Co₅Pt₂ [No. 12] by ML-r²SCAN → estimated band gap 0.00 eV